Every entry in this file is a machine-learned estimate of what the listed functional would return, not a calculated or measured result. Some random noise has been added.

The surrogate r2SCAN result for the dopant segregation energy of an interface between amorphous Y0.8Ta0.2O1.7 and SiGe3(001) containing substitutional Te (remark: an idealized interface; a learned potential made the glass) is about -1.63 eV.
In this work, the interfacial dopant segregation energy for an interface between TaC and Ge(110) containing a substitutional Bi atom (remark: an idealized interface) at the surrogate r2SCAN level is about -1.2 eV.
Next is the Li_i defect adjacent to the Cr-on-Ge substitution in SiGe, ordered as zinc blende (the real alloy is random), where surrogate HSE06 puts the binding energy (cost of moving the two defects far apart, all species neutral) at 1.9 eV.
Result for one Ni atom in place of a host Ce atom with a single H atom replacing O as its nearest neighbour in fluorite CeO2 (remark: all defects neutral), surrogate HSE06 level, pairwise binding energy: 0.39 eV.
The predicted dopant segregation energy (positive if the dopant prefers the semiconductor interior to every interface site) for Mo at an interstitial site in the interfacial region of HfGe/Si(111) (remark: an idealized interface), using surrogate r2SCAN, is -2.84 eV.
Evaluating the binding energy (drop in energy from two distant neutral defects to one neutral pair) for As on the Ge sublattice next to one Ag atom in an interstitial position in rutile GeO2 with surrogate HSE06 gives 0.2 eV.
Within surrogate HSE06, the pair dissociation energy (energy needed to split the neutral pair into isolated neutral defects) for F at an interstitial site paired with a single Au atom replacing Ge at nearest-neighbour distance in SiGe, ordered as zinc blende (the real alloy is random) comes to 0.8 eV.
If surrogate HSE06 is used for a complex of H substituting for Ge and one Li atom in place of a host Si atom at nearest-neighbour separation in SiGe (F-43m), the resulting neutral complex binding energy is 2.02 eV.
Surrogate r2SCAN relaxed work of adhesion for the Al3Sc(111)/Ti-ended TiB2(0001) (aluminium diboride structure) stack with B impurities at 1.3e15 cm⁻² between the layers (remark: not checked against measurements): 3.37 J/m².
In surrogate HSE06, the pairwise binding energy associated with an extra Co atom between lattice sites in the first coordination shell of O on the As sublattice in InGaAs2 (P-4m2) (remark: all defects neutral) is about 0.97 eV.
Within surrogate HSE06, the defect-pair binding energy (all species neutral, positive for attraction) for the nearest-neighbour configuration of As on the Ge sublattice and an interstitial Co atom in Ge (Fd-3m) comes to about 0.6 eV.
In this work, the complex binding energy (sum of the two neutral formation energies minus that of the neutral pair) for a pair of adjacent defects in AlN (P63mc) comprising one vanadium atom in an interstitial position and Ga on the Al sublattice at the surrogate HSE06 level is 1.00 eV.
Surrogate r2SCAN puts the dopant segregation energy (positive if the dopant prefers the semiconductor interior to every interface site) for the B_Si substitutional defect where Mo3Ga meets Si(110) (remark: an idealized interface) at about -1.14 eV.
With the surrogate HSE06 functional, the interstitial trapping energy (energy before capture minus energy after, neutral charge states throughout) for Ge containing the Fe interstitial attached to the vacancy-centred Al2V cluster works out to 2.5 eV.
For the interface segregation energy of Bi occupying one Si site placed at the Rh-on-Si(001) interface (remark: an idealized interface), surrogate r2SCAN yields about -0.72 eV.
